| compound | symmetry | functional | log moment slope with log volume |
|---|---|---|---|
| calcite-type NiCO₃ | - | ML-r²SCAN+U | 0.01 |
| hexagonal Bi₃Fe₂Mn₂Zr₅Sb | P6₃/mcm, no. 193 | ML-r²SCAN | 1.07 |